Surrogate-model predictions

| Compound | Symmetry | Case | Theory | Remark | Result |
|---|---|---|---|---|---|
| zinc-blende BAs | - | single Cu atom replacing B and substitutional La on the B site on neighbouring sites | ML-estimated HSE06 | - | charge-neutral pair binding energy 0.45 eV |
| zinc blende ZnS | - | migration of the vanadium interstitial, net charge 0 | ML-predicted r2SCAN meta-GGA | - | migration barrier 1.1 eV |
| beta-Ga2O3 | - | single Li atom replacing Ga with the Cl interstitial as its nearest neighbour | surrogate HSE06 | shallow levels aren't counted | ε(0/-1) − E_V 1.48 eV |
| bulk hexagonal BN | - | S on the N sublattice directly beside Ti substituting for B | ML-predicted HSE06 | - | neutral-state association energy 2.48 eV |
| crystalline InGaZnO4, with Ga and Zn ordered in rows | - | complex of a Li_Zn substitution and Na in place of one In atom | ML-predicted HSE06 | shallow levels aren't counted | ε(0/-1) − E_V 0.76 eV |
| α-Al2O3 | - | F_i interstitial beside Ta on the Al site | surrogate HSE06 | - | fixed-charge binding energy (q = -2) 0.25 eV |
| silicon | - | cobalt interstitial beside interstitial cobalt | estimated HSE06 | - | neutral binding energy 0.52 eV |
| 3C-SiC | F-43m | single Cd atom replacing Si paired with substitutional Sn on the C site at nearest-neighbour distance | ML-HSE06 | - | binding energy of the complex formed via Cd_Si(0) + Sn_C(0) → Cd_Si–Sn_C(0) 1.96 eV |
| MgO | Fm-3m | complex of As at a Mg site and P on the Mg site | ML-predicted HSE06 | - | charge-conserving binding energy for As_Mg(-1) + P_Mg(-1) → As_Mg–P_Mg(-2) 1.93 eV |
| polar orthorhombic HfO2 | - | nearest-neighbour configuration of a single N atom replacing O and one Cu atom in place of a host Hf atom | surrogate HSE06 | shallow levels aren't counted | position of the 0/-2 level above the VBM 2.61 eV |
| rhombohedral LaAlO3 | - | As atom occupying a La site next to an Y_La substitution | surrogate HSE06 | - | binding energy with pair and constituents neutral 0.09 eV |
| wurtzite ZnO | - | Mo at a Zn site paired with Zr substituting for Zn | ML-HSE06 | - | pair binding energy (Mo_Zn(+2) + Zr_Zn(+2) → Mo_Zn–Zr_Zn(+4)) -1.65 eV |
| In0.5Ga0.5As, with In and Ga in alternate (001) planes (the real alloy is mostly random) | - | Fe_In-Zn_Ga complex | surrogate HSE06 | shallow levels aren't counted | transition level above valence band (0/-1) 0.14 eV |
| A-La2O3 | - | W on the La sublattice in the first coordination shell of a single Hf atom replacing La | ML-HSE06 | - | binding energy of the complex formed via Hf_La(+1) + W_La(-3) → Hf_La–W_La(-2) 0.76 eV |
| zinc-blende GaAs | F-43m | 1NN complex of O on the As sublattice with the Cl-on-As substitution | surrogate HSE06 | - | binding energy (positive if they attract) (Cl_As(+2) + O_As(+1) → Cl_As–O_As(+3)) -0.18 eV |
| wurtzite GaN | - | Zr_int [+2] | ML-predicted HSE06 | - | diffusion barrier 1.77 eV |